Machine-learning estimates, not calculations

crystal; functional; remark; work of separation [J/m²]
ScSe(100) on a CuPN2(101) substrate; ML-predicted r²SCAN+rVV10; this method failed a lab check: work of separation; 2.26
P-62m TaN(10-10) on Pm-3m LaPb3(110); ML-predicted r²SCAN+rVV10; -; 2.48
P6/mmm FeSn(10-10) on Fm-3m Au(111); ML-predicted r²SCAN+rVV10; -; 2.17
La2SiO5(100) on a GdAlO3(001) substrate; ML-predicted r²SCAN+rVV10; -; 1.35
RbO(001) on a tetragonal GeO2(110) substrate; ML-predicted r²SCAN+rVV10; -; 0.56
FeNi3(110) on an IrGe(001) substrate; ML-predicted r²SCAN+rVV10; -; 3.48
Fd-3m LaNi2(100) on R-3m BaTiF6(01-12); ML-predicted r²SCAN+rVV10; this method failed a lab check: work of separation; 1.19
Cmcm LaRh(010) on P63/mmc MoTe2(0001); ML-predicted r²SCAN+rVV10; this method failed a lab check: work of separation; 0.78